1. BaFPZn(1 0 0) surface [P4/nmm, no. 129], from the bulk band edges: ML-HSE ionization potential 3.87 eV
2. AsFMnSr(1 0 1) surface [P4/nmm, no. 129], from the bulk band edges: ML-r²SCAN ionization potential 3.53 eV
3. PPaS₂(1 1 0) surface [I-42d, no. 122], from the bulk band edges: ML-HSE ionization potential 5.25 eV
4. KNbO2F2 [Ama2], (010) surface, from the bulk band edges: ML-HSE ionization potential 5.94 eV
5. RbK5Si12O27 [P321], (10-10) surface, from the bulk band edges: ML-r²SCAN+rVV10 ionization potential 6.60 eV
6. VPO₄ (vanadium(III) orthophosphate) [Cmcm, no. 63], (0 0 1)-oriented surface, from the bulk band edges: ML-HSE ionization potential 6.12 eV
7. ordered Sr₀.₇₅Ca₀.₂₅Cd₀.₂₅Hg₀.₇₅O₂(1 1 1) surface [P-4m2, no. 115], from the bulk band edges: ML-r²SCAN+rVV10 ionization potential 4.67 eV
8. GeO₂₀Sb₁₂(1 1 0) surface [I23, no. 197], from the bulk band edges: ML-HSE ionization potential 6.10 eV
9. CoCu₂Se₂SiTe₂(0 0 1) surface [C2, no. 5], from the bulk band edges: ML-r²SCAN ionization potential 5.07 eV
10. Mg₂O₈SrV₂(14-50) surface [R-3, no. 148], from the bulk band edges: ML-HSE ionization potential 8.72 eV
11. GaLaMoO₆(0 1 0) surface [Pna2₁, no. 33], from the bulk band edges: ML-r²SCAN+U ionization potential 7.47 eV
12. Ag2TiS3 [C2/m], (100) surface, from the bulk band edges: ML-r²SCAN ionization potential 5.43 eV
13. ClCrO(1 1 0) surface [Cmce, no. 64], from the bulk band edges: ML-HSE ionization potential 7.45 eV
14. F₆OsRb(21-31) surface [R-3m, no. 166], from the bulk band edges: ML-r²SCAN ionization potential 7.71 eV
15. Ba2CaO3 [Fddd], (102) surface, from the bulk band edges: ML-HSE ionization potential 3.91 eV
16. BaCaCdP2 [P-4], (100) surface, from the bulk band edges: ML-HSE ionization potential 4.09 eV
17. BiO₆RhSc₂(1 1 1) surface [C2/c, no. 15], from the bulk band edges: ML-r²SCAN ionization potential 4.74 eV
18. GaAs (gallium monoarsenide) [Pnnm, no. 58], (1 2 0)-oriented surface, from the bulk band edges: ML-r²SCAN+rVV10 ionization potential 5.05 eV
19. Ba₂CuF₆(2 0 1) surface [Cmce, no. 64], from the bulk band edges: ML-HSE ionization potential 7.86 eV
20. B₆Ba₇O₁₈Pd(10-14) surface [R-3, no. 148], from the bulk band edges: ML-r²SCAN ionization potential 4.81 eV
21. C₁₆H₁₂CdO₅(1 1 0) surface [P2/c, no. 13], from the bulk band edges: ML-HSE ionization potential 6.46 eV
22. CaNSbSr₂(0 0 1) surface [P4/mmm, no. 123], from the bulk band edges: ML-HSE ionization potential 2.11 eV
23. H₁₂IrMgNaY₂(11-20) surface [R3m, no. 160], from the bulk band edges: ML-r²SCAN ionization potential 5.55 eV
24. HoLuSrTe₄(1 0 0) surface [P2/m, no. 10], from the bulk band edges: ML-HSE (remark: 4f levels left out) ionization potential 4.42 eV
25. Bi₂O₁₀Ra₅(0 1 0) surface [Cc, no. 9], from the bulk band edges: ML-HSE ionization potential 4.57 eV
26. SrHfS₃ (strontium hafnium sulfide) [Pnma, no. 62], (0 0 1)-oriented surface, from the bulk band edges: ML-r²SCAN ionization potential 6.24 eV
27. CaLaMnO₆Sn(1 0 3) surface [P1, no. 1], from the bulk band edges: ML-r²SCAN ionization potential 5.06 eV
28. As₈Ba₃Cd₄Mg₃Si₅(-1 1 1) surface [P-1, no. 2], from the bulk band edges: ML-r²SCAN+rVV10 ionization potential 4.04 eV
29. BaFMnSb(1 0 2) surface [P4/nmm, no. 129], from the bulk band edges: ML-r²SCAN+rVV10 ionization potential 3.57 eV
30. Y₂O₃ (yttrium sesquioxide) [R-3c, no. 167], (0001)-oriented surface, from the bulk band edges: ML-r²SCAN ionization potential 4.24 eV
31. Mn₂O₉PuSr₃(1 0 -1) surface [C2/m, no. 12], from the bulk band edges: ML-HSE ionization potential 6.04 eV
32. Cr₂Mg₂S₅(1 1 -1) surface [C2/m, no. 12], from the bulk band edges: ML-HSE ionization potential 6.12 eV